Surrogate-model predictions

{"compound": "C", "space_group": "Fd-3m", "system": "nearest-neighbour pair of Zr substituting for C and the B_C substitutional defect", "method": "ML-estimated HSE06", "binding energy (attraction positive) for B_C(-1) + Zr_C(+1) → B_C–Zr_C(0) [eV]": 1.52}
{"compound": "3C-GaP", "system": "complex of a Hf_Ga substitution and S on the P site", "method": "surrogate HSE06", "binding energy associated with Hf_Ga(+1) + S_P(+1) → Hf_Ga–S_P(+2) [eV]": -0.41}
{"compound": "monoclinic HfO2", "system": "Cr_i-Li_i complex", "method": "estimated HSE06", "neutral-state association energy [eV]": 1.11}
{"compound": "monoclinic Ga2O3", "system": "nearest-neighbor pair of Na on the Ga site and Mo in place of one Ga atom", "method": "ML-predicted HSE06", "binding energy (positive if they attract) (between neutral defects) [eV]": 4.47}
{"compound": "anatase TiO2", "system": "Ga_Ti-N_O pair", "method": "ML-predicted HSE06", "complex binding energy with E_F at the conduction band's bottom [eV]": 0}
{"compound": "zinc-blende AlAs", "system": "nearest-neighbor pair of a N interstitial and an Al vacancy", "method": "ML-predicted HSE06", "complex binding energy, v_Al(-2) + N_i(-1) → v_Al–N_i(-3) [eV]": 0.23}
{"compound": "cubic Y2O3", "space_group": "Ia-3", "system": "C at a site normally held by O directly beside a single Si atom replacing Y", "method": "ML-estimated HSE06", "pair binding energy at total charge +7 [eV]": 0.84}
{"compound": "zircon, ZrSiO4", "system": "H at an interstitial site with one Cr atom in an interstitial position as its nearest neighbour", "method": "estimated HSE06", "binding energy (positive if they attract) (Cr_i(0) + H_i(+1) → Cr_i–H_i(+1)) [eV]": 0.77}
{"compound": "m-ZrO2", "system": "aluminum on the zirconium site next to silicon substituting for zirconium", "method": "surrogate HSE06", "binding energy (positive if they attract) (Al_Zr(0) + Si_Zr(0) → Al_Zr–Si_Zr(0)) [eV]": 0.79}
{"compound": "alpha-BeO", "system": "complex of a Cu_Be substitution and titanium on the beryllium site", "method": "ML-predicted HSE06", "binding energy of the complex formed via Cu_Be(-1) + Ti_Be(+2) → Cu_Be–Ti_Be(+1) [eV]": 1.76}
{"compound": "bixbyite In2O3", "system": "complex of Na substituting for In and Sn in place of one In atom", "method": "ML-HSE06", "equilibrium binding energy at the host's own trapped hole's level [eV]": 0.03}
{"compound": "diamond cubic Si", "space_group": "Fd-3m", "system": "complex of a Cl_i interstitial and a Li interstitial", "method": "ML-HSE06", "binding energy (Fermi level at mid-gap) [eV]": -0.04}
{"compound": "sinoite (Si2N2O)", "system": "first-neighbour pair formed by a single Ti atom replacing Si and substitutional P on the O site", "method": "surrogate HSE06", "charge-conserving binding energy for P_O(0) + Ti_Si(0) → P_O–Ti_Si(0) [eV]": 0.33}
{"compound": "zircon-type HfSiO4", "system": "single Sr atom replacing Hf next to the S-on-O substitution", "method": "ML-estimated HSE06", "binding energy evaluated at the valence band's top [eV]": 1.87}
{"compound": "zinc-blende GaAs", "space_group": "F-43m", "system": "1NN complex of Y at a site normally held by Ga with the C_Ga substitutional defect", "method": "ML-estimated HSE06", "binding energy evaluated at the conduction band's bottom [eV]": 0.5}
{"compound": "wurtzite AlN", "space_group": "P63mc", "system": "Fe-on-Al substitution directly beside the N_i defect", "method": "estimated HSE06", "charge-neutral pair binding energy [eV]": 1.14}
{"compound": "rutile GeO2", "system": "Ba_Ge substitution paired with C substituting for Ge", "method": "surrogate HSE06", "fixed-charge binding energy for Ba_Ge(-1) + C_Ge(0) → Ba_Ge–C_Ge(-1) [eV]": 1.63}
{"compound": "zinc-blende SiGe", "system": "vacancy on the Ge sublattice adjacent to an extra Cu atom between lattice sites, an ordered alloy", "method": "estimated HSE06", "binding energy (positive if they attract) (Fermi level at the conduction band's bottom) [eV]": 2.14}
{"compound": "4H-SiC", "system": "nearest-neighbor pair of Y on the C site and a La_C substitution", "method": "ML-predicted HSE06", "binding energy (positive if they attract) (Fermi level at the conduction band's bottom) [eV]": 0.42}
{"compound": "rhombohedral perovskite LaAlO3", "system": "1NN complex of Mn at a site normally held by La with the Mg_Al substitutional defect", "method": "ML-predicted HSE06", "binding energy (positive if they attract) (between neutral defects) [eV]": 1.45}
{"compound": "crystalline InGaZnO4, with Ga and Zn ordered in rows", "system": "complex of a single Al atom replacing In and a vacant Ga site at nearest-neighbour separation", "method": "surrogate HSE06", "binding energy (positive if they attract) (Al_In(0) + v_Ga(-2) → Al_In–v_Ga(-2)) [eV]": 0.18}
{"compound": "α-Al2O3", "system": "complex of the Al vacancy and one Ta atom in place of a host Al atom at nearest-neighbour separation", "method": "surrogate HSE06", "pair binding energy (Ta_Al(+2) + v_Al(0) → Ta_Al–v_Al(+2)) [eV]": 1.06}
{"compound": "α-quartz SiO2", "space_group": "P3221", "system": "Mg atom occupying a Si site next to a N atom at an interstitial site", "method": "surrogate HSE06", "pair binding energy at total charge +1 [eV]": 3.31}
{"compound": "sphalerite-type CdTe", "system": "extra Te atom between lattice sites as a nearest neighbour of Be occupying one Cd site", "method": "surrogate HSE06", "fixed-charge binding energy for Be_Cd(0) + Te_i(+1) → Be_Cd–Te_i(+1) [eV]": 0.37}